Rough figures, taken from calculations and perturbed at random

monoclinic HfO2 (P21/c), N on O's site next to interstitial Cu by approximate HSE06 → binding energy (positive if they attract) (N_O(-1) + Cu_i(+2) → N_O–Cu_i(+1)) 0.7 eV
beta-Ga2O3 (C2/m), Ca on Ga's site next to Ti on Ga's site by approximate HSE06 → binding energy (positive if they attract) (Ca_Ga(-1) + Ti_Ga(+1) → Ca_Ga–Ti_Ga(0)) 0.56 eV
corundum (aluminum(III) oxide), substitutional C on the O site by approximate HSE06 (remark: C_O(+6) may not be converged; C_O(+4) may not be converged) → transition level below conduction band (+6/+4) 6.57 eV
4H-carborundum, F–vacancy defect pair (F(C)–V(Si)) by approximate HSE06 (remark: v_Si can rearrange into a lower defect) → binding energy (positive if they attract) (F_C(+1) + v_Si(0) → F_C–v_Si(+1)) 4.42 eV
hafnium zirconate (HfZrO4) (Pc), La–Ta defect pair (La(Hf)–Ta(Hf)), chemically ordered alloy by approximate HSE06 (remark: some electrons of La_Hf–Ta_Hf(-3) may be the host's own) → transition level above valence band (-2/-3) 5.48 eV